Source of all values: a machine-learned model estimating the named method's output, not calculations or measurements. Some random noise has been added.

Going by surrogate HSE06, the defect-pair binding energy for an extra Na atom between lattice sites directly beside a single N interstitial in germanium (remark: all defects neutral) should be 1.24 eV.
The value we adopt for the surrogate HSE06 overall binding energy of a cluster of two P and one Be substituted next to a vacancy in germanium (remark: all defects neutral) is 3.49 eV.
Turning to a defect pair in SiGe, ordered as zinc blende (the real alloy is random) with the S interstitial next to a single Ta atom replacing Ge, the surrogate HSE06 defect-pair binding energy (all species neutral, positive for attraction) amounts to about 1.6 eV.
Estimated pair binding strength (energy by which the neutral pair lies below its separate neutral constituents) for a defect pair in quartz-type GeO2 with the H interstitial next to Hf at a site normally held by Ge (surrogate HSE06): 1.02 eV.
Property: relaxed interfacial work of separation; system: K(110) bonded to MoC(10-11) (tungsten carbide structure) with 14.1 atoms/nm² of S in between (remark: this method has passed no lab check, and failed one on pairs that react); surrogate r2SCAN+rVV10 value: about 2.6 J/m2.
If you need the separation energy per unit area (after relaxation, impurity kept on the side that minimizes the energy) for CuPd(110) deposited over F at an areal density of 6.0 nm^-2 on Hf-ended orthorhombic perovskite-type SrHfO3(101) (remark: this method failed a lab check: a work of adhesion's change between two substrates), surrogate r2SCAN+rVV10 gives about 1.44 J/m².
In the case of a single Co interstitial next to substitutional P on the Zr site in HfZrO4 (Pc), the defect-pair binding energy (all species neutral, positive for attraction) from surrogate HSE06 is about 3.0 eV.
Surrogate r2SCAN puts the segregation energy per atom (most stable interface position minus a position inside the semiconductor) for Au (fcc) on Ge(111) with B occupying one Ge site at the interface (remark: an idealized interface) at about 0.2 eV.
What does surrogate r2SCAN give for the segregation energy (dopant energy at the best interface site minus that inside the semiconductor) of a single Na interstitial at the interface that Si(001) forms with Cu (remark: an idealized interface)? -1.56 eV.
Result for Zn substituting for Si at the interface that Si(001) forms with Li (remark: an idealized interface), surrogate r2SCAN level, bulk-to-interface transfer energy (dopant energy at the best interface site minus that in the semiconductor): about -2.31 eV.
